Crystal & Space group & Method & Remark & Result \\
\hline
AgSb0.25Ta0.75O3/KSb0.75Nb0.25O3 heterojunction, coherently strained to (001)-oriented BiAl0.75Lu0.25O3 & - & an ML model of a dielectric-dependent hybrid + SOC & this method failed a lab check & electron barrier from the first layer into the second -0.70 eV \\
Fm-3m ZrC(100) on P-31m InSiTe3(0001) & - & ML-r2SCAN+rVV10 & this method failed a lab check & work of separation 0.53 J/m² \\
monoclinic Ca$_2$Cu(VO$_4$)$_2$ & C2/m & ML-r2SCAN meta-GGA & - & electron effective mass 11.4 electron masses \\
Ba(110) on LaGaO3(120) (orthorhombic perovskite structure) & - & ML-r2SCAN+rVV10 with HSE06 band edges & - & electron barrier 1.49 eV \\
Ag(100)/single-layer BiOI & - & ML-r2SCAN+rVV10 with HSE06 band edges & this method failed a lab check & electron barrier -0.57 eV \\
non-crystalline 41.8Al$_2$O$_3$·22.7TiO$_2$·18.4SrO·17HfO$_2$ & - & ML-r2SCAN+rVV10 & a learned potential made the glass & density 4.35 g/cm³ \\
monoclinic Cu$_8$Zn$_3$ & C2/m & ML-r2SCAN meta-GGA & - & plasma frequency 8.71 eV \\
orthorhombic Nb$_2$FeC & Pnma & ML-r2SCAN meta-GGA & - & plasma frequency 2.01 eV \\
H23C24S4N9 & P-1 & ML-r2SCAN+rVV10 & - & electron effective mass 7.9 electron masses \\
orthorhombic Nd$_4$AsTe$_3$ (010) & Cmmm & ML-r2SCAN meta-GGA & - & surface energy 0.48 J/m² \\
orthorhombic ScV$_2$B$_4$ (121) & Immm & ML-r2SCAN meta-GGA & - & work function 4.17 eV \\
Ag(111)/single-layer MoSe$_2$ & - & ML-r2SCAN+rVV10 with HSE06 band edges & this method failed a lab check & electron barrier 0.46 eV \\